Estimated by a model fitted to DFT

We ran ML-estimated HSE06 on Mg on the Al site paired with a Nb_Al substitution in alpha-Al2O3 (R-3c) (remark: shallow levels aren't counted) and found that its thermodynamic +1/0 level above the valence band is 4.2 eV.